AgHgIn2O4 (space group Cmmm) was studied in ML-r2SCAN meta-GGA, where its formation energy equals -1.14 eV per atom. Within ML-r2SCAN meta-GGA, Sr7Zr(BO3)6 (space group R-3) (remark: without LO-TO splitting) is found to have a highest zone-center phonon of 1339 cm⁻¹. In2TeO6 (space group P4_2/mnm) was studied in ML-r2SCAN meta-GGA, where its electron effective mass equals 0.230 electron masses. Ba9Ge12O15(CN2)6N8 (space group P1) was studied in ML-PBE0, where its estimated band gap equals 4.90 eV. Within ML-r2SCAN meta-GGA, a dilute Mo solute in Ir (space group Fm-3m) is found to have a heat of solution from its element of -1.18 eV. InP0.6875Sb0.3125/GaAs0.3125Sb0.6875 on InSb(001) was studied in ML-HSE06 + SOC (remark: this method failed a lab check), where its hole barrier from the first layer into the second equals -0.34 eV. C in Ni at 600 K was studied in ML-r2SCAN meta-GGA, where its free energy of segregation to grain boundaries equals -0.81 eV. the a-SiO2/a-HfO2 interface with Be–W oxide interlayer (cation ratio 50:50) was studied in ML-r2SCAN meta-GGA (remark: a learned potential made the glass; this method failed a lab check; the HfO2 is largely crystalline), where its threshold shift equals 0.010 V.